Machine-learning estimates, not calculations

crystal, space group, system, method, remark, result
4H-silicon carbide, "P6₃mc, #186", Ag_{C}-Va_{C} pair, ML-estimated HSE06, shallow levels aren't counted, ε(-1/0) − Ev 1.81 eV
periclase (magnesium oxide), -, Ti_{Mg}-Beᵢ pair, surrogate HSE06, shallow levels aren't counted, Ec − ε(0/+2) 1.16 eV